Estimates, from a fitted model

# ML-estimated band gap energy [electron volts]; ML-estimated linear thermal expansion coefficient [10⁻⁶/K]
K2HgP2Br2O12 = 4.05 31.0
Ba0.99Sn0.01Ta2O6 = 3.69 7.0
Tb3Nb3V4O22 = 2.77 5.1
Ag0.1Tl1.9TeI6 = 1.45 33.6
Rb2VTe4Cu = 0.86 27.0
K3SH = 3.77 33.0
ZnSe0.94Ni0.06 = 2.40 8.2
KErPbSe3 = 1.68 17.1
Mg2.76Zn0.24Sb2 = 0.81 20.7
In2CoO3.6Se0.4 = 2.11 9.8
Ca0.8Cd0.2Zn2O2 = 2.52 13.4
AlAs0.04Sb0.96 = 1.63 4.3
Al(ClO3)3 = 7.41 36.2
Pnna Sr3ZnGeN4 = 2.17 11.8
Si0.03Sn0.97O2 = 3.87 4.1
orthorhombic KMnYbS3 (Cmcm) = 1.76 17.9
Li2TeWO5.88S0.12 = 4.03 19.4
GaP3Se2.7S6.3 = 2.42 16.8
Co2.11Ni0.89O4 = 1.39 9.3
Al3AgAs2S2 = 2.18 5.7
HoAl3Ga4O12 = 5.80 6.9
Rb2In2SiS6 = 3.24 17.7
NaTlSe2 = 1.52 23.1
Sr2NdNbO6 = 3.88 8.8